a-Sb$_{0.62}$Te$_{0.38}$ by ML-r2SCAN+rVV10 (remark: a learned potential made the glass) -> modulus of elasticity 25.2 GPa
a-B$_{0.79}$Al$_{0.21}$O$_{x}$ by ML-r2SCAN+rVV10 (remark: a learned potential made the glass) -> modulus of elasticity 41.7 GPa
a-Al$_{0.58}$Ta$_{0.42}$O$_{1.92}$ by ML-r2SCAN+rVV10 (remark: a learned potential made the glass) -> modulus of elasticity 119 GPa
a-Ta$_{0.41}$Ti$_{0.37}$Ge$_{0.22}$O$_{2.21}$ by ML-r2SCAN+rVV10 (remark: a learned potential made the glass) -> modulus of elasticity 88 GPa
a-Hf$_{0.69}$Ti$_{0.31}$O$_{2}$ by ML-r2SCAN+rVV10 (remark: a learned potential made the glass) -> modulus of elasticity 143 GPa
amorphous Mo68B28Fe4 by ML-DFT (r2SCAN) (remark: a learned potential made the glass; the modulus is about 15% above a fully relaxed glass's) -> modulus of elasticity 230 GPa
a-Si$_{0.56}$Ge$_{0.25}$Se$_{0.15}$Te$_{0.04}$ by ML-r2SCAN+rVV10 (remark: a learned potential made the glass) -> modulus of elasticity 75 GPa
amorphous Fe$_{0.68}$La$_{0.13}$Hf$_{0.1}$P$_{0.09}$ alloy by ML-DFT (r2SCAN) (remark: a learned potential made the glass; the modulus is about 15% above a fully relaxed glass's) -> modulus of elasticity 89 GPa